- Na2Ag2ThS4 [C2/m]: ML-r²SCAN+rVV10 hole mass 1.12 m_e
- ZrSi2N4 [Pbam, no. 55]: ML-r²SCAN hole mass 1.04 m_e
- RbLiCN2 [P4/nmm, no. 129]: ML-r²SCAN+rVV10 hole mass 2.00 m_e
- Y(SH)2Br [P21/m, no. 11]: ML-r²SCAN+rVV10 hole mass 0.97 m_e
- Cd7Hg7BiAs7I10 [C2]: ML-r²SCAN+rVV10 hole mass 0.97 m_e
- Er2O2Se [P2221]: ML-r²SCAN hole mass 0.91 m_e
- LiEr2(SO4)2F3 [Pbcn, no. 60]: ML-r²SCAN hole mass 11.6 m_e
- Y2Fe2O5F2 [I41/amd, no. 141]: ML-r²SCAN hole mass 1.27 m_e
- C16H19NO2 [P21, no. 4]: ML-r²SCAN+rVV10 hole mass 10.9 m_e
- Cs2ZrAs2 [Ibam, no. 72]: ML-r²SCAN hole mass 0.47 m_e
- Mg5NpN5 [C2/m, no. 12]: ML-r²SCAN hole mass 2.33 m_e
- TiCu4BrCl13O2 [R-3]: ML-r²SCAN+rVV10 hole mass 6.2 m_e